Surrogate-model predictions

According to ML-predicted HSE06, Li on Hf's site next to interstitial F in m-HfO2 (remark: shallow levels aren't counted) has a -2/-4 level relative to the VBM of 2.53 eV.